Surrogate-model predictions

Task: estimate the estimated r2SCAN+rVV10 result for Ga(010) on YOF(0001) (rhombohedral oxyfluoride structure) (remark: this method failed a lab check: a work of adhesion's change between two substrates).
Answer: ideal work of separation 0.28 J m-2